- AgSiF4 (Cmmm): ML-r2SCAN+U electron density-of-states effective mass 1.37 m_0
- AgCd2InTe2S2 (Cm): ML-r2SCAN+rVV10 electron density-of-states effective mass 0.099 m_0
- K2SnTe3O12 (R-3m): ML-r2SCAN electron density-of-states effective mass 0.34 m_0
- PrY3V4O16 (C222): ML-r2SCAN electron density-of-states effective mass 1.16 m_0
- C7H3Cl2N (C2/m): ML-r2SCAN+rVV10 electron density-of-states effective mass 5.5 m_0
- Na2Cu2HfSe4 (C2/m): ML-r2SCAN electron density-of-states effective mass 0.78 m_0
- Hg10O4(BO3)3I3 (Cc): ML-r2SCAN electron density-of-states effective mass 0.35 m_0
- Cs8Rb2Hf5O2F30 (P-1): ML-r2SCAN+rVV10 electron density-of-states effective mass 17.0 m_0
- KTl2InCl4 (P2/m): ML-r2SCAN+rVV10 electron density-of-states effective mass 0.57 m_0
- CoSbSe (Pbca): ML-r2SCAN electron density-of-states effective mass 3.0 m_0
- RbPuTe2 (P63/mmc): ML-r2SCAN+rVV10 electron density-of-states effective mass 11.2 m_0
- Sr4Ge2SbPdS10 (P-1): ML-r2SCAN+rVV10 electron density-of-states effective mass 3.9 m_0
- ordered NaSr0.5Ca0.5Sb (P-3m1): ML-r2SCAN+rVV10 electron density-of-states effective mass 0.97 m_0
- NaAg3ZrS4 (P-43m): ML-r2SCAN electron density-of-states effective mass 0.36 m_0
- LaNbS4 (I4_1/amd): ML-r2SCAN+rVV10 electron density-of-states effective mass 1.09 m_0
- SnV2O5 (Cmcm): ML-r2SCAN+U electron density-of-states effective mass 5.2 m_0